# ML estimates for known or invented materials (not calculations)

LaPd2B (Pnma, #62), neutral palladium vacancy defect, under palladium-rich conditions by ML-r2SCAN => unrelaxed formation energy 2.3 eV
InCRh3 (P-31m) by ML-r²SCAN+rVV10 => highest phonon frequency 647 cm-1
In0.3125Ga0.6875As0.5625P0.4375/InAlSb (In fraction 0.0625) heterostructure, (001) orientation, at the in-plane lattice constant of In0.875Al0.125As by ML-HSE06 with spin–orbit coupling => estimated first layer's gap 0.50 eV
Na(NH3)2NH2 (C2221, #20) by ML-r²SCAN+rVV10 and r²SCAN => mean longitudinal polar phonon 51 meV
NaPuMoO4(SO4) (I-4) by ML-r²SCAN+U => largest spin moment within a sphere 4.3 μB
Mn5Te2Se3O10 (P-31m, #162) by ML-r²SCAN+U+rVV10 => estimated least direct gap slope with log volume 4.2 eV
Fe20AlB14 (Fm-3m, #225) by ML-r2SCAN => transverse sound speed 4.3 km/s
CaSnS2 (I-42d, #122) by ML-r2SCAN => refractive index 2.6